ML-DFT (r2SCAN) gives the interface between La3Ni and a-ZrO2 (remark: a learned potential made the glass; this method failed a lab check) an effective work function of 3.58 eV. ML-DFT (r2SCAN) gives the interface between Ir3Ga and a-Al2O3 (remark: a learned potential made the glass; this method failed a lab check) an effective work function of 4.64 eV. ML-DFT (r2SCAN) predicts that the interface between crystalline BiTiN2 and a-ZrO2, interfacial oxygen 7 nm⁻² (remark: a learned potential made the glass; this method failed a lab check) has an effective work function of 4.96 eV. ML-DFT (r2SCAN) gives the interface between Bi3Cu and a-HfO2, interfacial oxygen 4.5 nm⁻² (remark: a learned potential made the glass; this method failed a lab check) an effective work function of 4.98 eV. ML-DFT (r2SCAN) predicts that the interface between Nb3Au and a-HfSiO4 (remark: a learned potential made the glass; this method failed a lab check) has an effective work function of 4.22 eV. ML-DFT (r2SCAN) gives Bi3Sb on amorphous ZrO2 (remark: a learned potential made the glass; this method failed a lab check) an effective work function of 4.39 eV. ML-DFT (r2SCAN) predicts that largely disordered AlPt on amorphous Al2O3 with 2 O/nm² between them (remark: a learned potential made the glass; this method failed a lab check) has an effective work function of 4.37 eV. ML-DFT (r2SCAN) gives the interface between crystalline ReW and a-HfO2 (remark: a learned potential made the glass; this method failed a lab check) an effective work function of 4.22 eV.